The following values are all machine-learning estimates of the named functional's results, rather than calculations or measurements. Some random noise has been added.

Question: For an interface between Nb5Si3 (relaxed from COD 1528784) and Ge(111) containing the Hf_i defect (remark: an idealized interface), what is the solute segregation energy (energy with the dopant at its preferred interface site less that with it in the semiconductor) in ML-r2SCAN? Answer: -2.5 eV.
Turning to the C_Ge substitutional defect at the plane of contact between Zr and Ge(001) (remark: an idealized interface), the ML-r2SCAN energy of segregation (dopant at the optimal interface site minus dopant in the semiconductor) amounts to -1.68 eV.
The dopant segregation energy (best interface site relative to the semiconductor interior, negative if the interface is preferred) for one P atom in place of a host Si atom where RuZn3 (relaxed from COD 7007706) meets Si(001) (remark: an idealized interface), according to ML-r2SCAN, is about -0.6 eV.
Note that the ML-r2SCAN dopant segregation energy (positive if the dopant prefers the semiconductor interior to every interface site) for Se at a site normally held by Si at the interface between amorphous Ti0.6Zn0.4O1.6 and SiGe(001) (remark: an idealized interface; a learned potential made the glass) is -1.44 eV.
The table lists the ML-r2SCAN energy of segregation (dopant at the optimal interface site minus dopant in the semiconductor) for the Cu/Si(110) interface with Zr at an interstitial site (remark: an idealized interface) as -1.5 eV.
Question: For the Cr3Si (A15)/Si(110) heterointerface hosting one Bi atom in place of a host Si atom (remark: an idealized interface), what is the dopant segregation energy in ML-r2SCAN? Answer: -1.1 eV.
If you need the segregation energy (negative when the best interface site is more stable than a site inside the semiconductor) for Sn on the Si sublattice at the interface that Si(111) forms with Cd (remark: an idealized interface), ML-r2SCAN gives -0.6 eV.
Using ML-r2SCAN, we find that the segregation energy (final minus initial energy as the dopant leaves the semiconductor interior for the best interface site) for the Er5Si3/Ge(001) heterointerface hosting P at a site normally held by Ge (remark: an idealized interface) is about -2.3 eV.
In ML-r2SCAN, the dopant segregation energy associated with one Zn atom in place of a host Ge atom placed at the Al (fcc)-on-Ge(001) interface (remark: an idealized interface) is -0.7 eV.
Q: What is the ML-r2SCAN segregation energy (energy change on moving the dopant from inside the semiconductor to its most stable interface site) for an extra Hf atom between lattice sites at the Si(111) face beneath a layer of Ta2B (relaxed from COD 1511330) (remark: an idealized interface)? A: -3.1 eV.
The ML-r2SCAN number for the segregation energy (best interface site versus semiconductor bulk, negative values favour pile-up) of the amorphous Ca0.8Ge0.2O1.2/SiGe(001) heterointerface hosting an interstitial Ta atom (remark: an idealized interface; a learned potential made the glass) is -2.6 eV.
What does ML-r2SCAN give for the energy of segregation (dopant at the optimal interface site minus dopant in the semiconductor) of an extra vanadium atom between lattice sites at the buried interface of BaSi6-covered Si(001) (remark: an idealized interface)? -1.4 eV.
Property: segregation energy (negative when the best interface site is more stable than a site inside the semiconductor); system: the YSi (CrB type)/SiGe(110) heterointerface hosting interstitial Sc (remark: an idealized interface); ML-r2SCAN value: -1.5 eV.
[ML-r2SCAN] The segregation energy (negative when the best interface site is more stable than a site inside the semiconductor) for the Zn-on-Si substitution at the interface of Si(110) with an overlayer of Ta3Au (remark: an idealized interface) is -2.6 eV.
Our ML-r2SCAN estimate of the best-site segregation energy for the amorphous La2O3/Si(001) heterointerface hosting interstitial Zr (remark: an idealized interface; a learned potential made the glass) is -0.30 eV.
